Rough figures, taken from calculations and perturbed at random.

We consider a C atom occupying an O lattice site complexed with a Mg atom occupying a Hf lattice site in ferroelectric orthorhombic HfO<sub>2</sub>, for which the approximate PBE0 (4+/2+) level relative to the valence band maximum is 2.6 eV.
In the approximate PBE0 description of an Al atom occupying a Hf lattice site complexed with a N atom occupying an O lattice site in HfZrO<sub>4</sub> (Pc, an ordered alloy), the (3+/+) level relative to the valence band maximum is about 2.7 eV.
The short answer is that the approximate r2SCAN (-/2-) level relative to the valence band maximum for an Al atom occupying a Si lattice site complexed with a Ti atom occupying a Hf lattice site in zircon-type HfSiO<sub>4</sub> is 3.93 eV.
The approximate HSE06 prediction for the (2+/+) level relative to the valence band maximum of a Si atom occupying a Hf lattice site complexed with an Y atom occupying a Hf lattice site in o-HfO<sub>2</sub> (Pca2<sub>1</sub>) (remark: the host may rearrange around Si_Hf–Y_Hf(+1); the host may rearrange around Si_Hf–Y_Hf(+2)) is 0.10 eV.
